Calculated results with some random noise added

monoclinic ZrO2, substitutional Ca on the Zr sublattice next to a Ca atom occupying a Zr site
functional: approximate HSE06
remark: the host may rearrange around Ca_Zr–Ca_Zr(0); the host may rearrange around Ca_Zr(0)
complex binding energy, Ca_Zr(0) + Ca_Zr(0) → Ca_Zr–Ca_Zr(0): 0.38 eV

W (Im-3m), Cu on the W site paired with a W vacancy, bcc
functional: approximate r2SCAN
migration enthalpy (in all three dimensions): 1.97 eV

β-Ga2O3, Ti on the Ga sublattice paired with S on the O sublattice at nearest-neighbour distance
functional: approximate HSE06
binding energy (positive if they attract) (S_O(0) + Ti_Ga(+1) → S_O–Ti_Ga(+1)): -0.32 eV

m-HfO2, vacancy on the Hf sublattice as a nearest neighbour of Nb substituting for Hf
functional: approximate HSE06
remark: Nb_Hf–v_Hf(-4) may not be converged; Nb_Hf–v_Hf can rearrange into a lower defect; v_Hf(-4) may not be converged
binding energy (positive if they attract) (Nb_Hf(0) + v_Hf(-4) → Nb_Hf–v_Hf(-4)): 0.62 eV